C₅H₃N₂S₂ [P2₁]
functional: ML-r²SCAN
vibrational Helmholtz free energy at 298 K: 148 meV per atom

Sr₂O₃ [Cmcm]
functional: ML-r2SCAN+rVV10
vibrational Helmholtz free energy at 298 K: 9 meV per atom

ThSiS4 [I41/acd]
functional: ML-r2SCAN+rVV10
vibrational Helmholtz free energy at 298 K: 2 meV per atom

MgCdS2 [Pmn21]
functional: ML-r²SCAN
vibrational Helmholtz free energy at 298 K: -10 meV per atom

MgBa₂S₃ [C2/c]
functional: ML-r²SCAN
vibrational Helmholtz free energy at 298 K: -25 meV per atom

K₂SnO₃ (potassium metastannate) [Pnma]
functional: ML-r²SCAN
vibrational Helmholtz free energy at 298 K: 7 meV per atom

Mn₂PtSrO₈ [R-3]
functional: ML-r²SCAN
vibrational Helmholtz free energy at 298 K: 40 meV per atom

SnCaN₂ [I-42d]
functional: ML-r2SCAN+rVV10
vibrational Helmholtz free energy at 298 K: 34 meV per atom

SrMg₃B₄O₁₂ [R32]
functional: ML-r²SCAN
vibrational Helmholtz free energy at 298 K: 77 meV per atom

ZnCd₄Te₂Se₃ [R3m]
functional: ML-r²SCAN
vibrational Helmholtz free energy at 298 K: -58 meV per atom

Pt₃NiO₆ [Cmmm]
functional: ML-r²SCAN
vibrational Helmholtz free energy at 298 K: 49 meV per atom

Pd₁₀Fe₃ [P6₃/mmc]
functional: ML-r²SCAN
vibrational Helmholtz free energy at 298 K: -29 meV per atom

AlSiSe [R-3m]
functional: ML-r2SCAN+rVV10
vibrational Helmholtz free energy at 298 K: 8 meV per atom

PdNi₂Zr₂ [Immm]
functional: ML-r²SCAN
vibrational Helmholtz free energy at 298 K: -29 meV per atom

InLi₃Te₃ [Cmc2₁]
functional: ML-r2SCAN+rVV10
vibrational Helmholtz free energy at 298 K: -33 meV per atom

CoSr₂Ge₂Se₇ [P-42₁m]
functional: ML-r2SCAN+U
vibrational Helmholtz free energy at 298 K: -41 meV per atom

Rb2Y2Mn2CuO8 [Cmm2]
functional: ML-r2SCAN+U
vibrational Helmholtz free energy at 298 K: 20 meV per atom

Sn₂Ru₂La [I4/mmm]
functional: ML-r²SCAN
vibrational Helmholtz free energy at 298 K: -37 meV per atom

BaNa2SnF8 [P2/m]
functional: ML-r²SCAN
vibrational Helmholtz free energy at 298 K: 1 meV per atom

MnNbSe [Pnma]
functional: ML-r²SCAN
vibrational Helmholtz free energy at 298 K: -16 meV per atom

Tl₂Li₃Na₃F₁₂ [Ia-3d]
functional: ML-r²SCAN
vibrational Helmholtz free energy at 298 K: 7 meV per atom

NiCsAsO₄ [R-3]
functional: ML-r2SCAN+U
vibrational Helmholtz free energy at 298 K: 28 meV per atom

FeMoN₂ [P3₁21]
functional: ML-r²SCAN
vibrational Helmholtz free energy at 298 K: 46 meV per atom

Rh₁₃Ni₂Co₁₄Ba₂ [P2₁/m]
functional: ML-r²SCAN
vibrational Helmholtz free energy at 298 K: -21 meV per atom

KGe₂Cu₃O₉ [P6₃/mmc]
functional: ML-r2SCAN+U
vibrational Helmholtz free energy at 298 K: 44 meV per atom

Cd₂GeP₄ [Pnma]
functional: ML-r²SCAN
vibrational Helmholtz free energy at 298 K: -8 meV per atom

Sr2P2S6 [P21/c]
functional: ML-r²SCAN
vibrational Helmholtz free energy at 298 K: 0 meV per atom

PtRb₆Ge₂O₂S₆ [P2₁/c]
functional: ML-r2SCAN+U
vibrational Helmholtz free energy at 298 K: -30 meV per atom

SnZnAsP [I2₁2₁2₁]
functional: ML-r²SCAN
vibrational Helmholtz free energy at 298 K: -17 meV per atom

CsNaCd12Se3O10 [Ibam]
functional: ML-r²SCAN
vibrational Helmholtz free energy at 298 K: -19 meV per atom

post-perovskite sodium magnesium trifluoride
functional: ML-r²SCAN
vibrational Helmholtz free energy at 298 K: 24 meV per atom

AlAgF₆ [Cmmm]
functional: ML-r²SCAN
vibrational Helmholtz free energy at 298 K: 29 meV per atom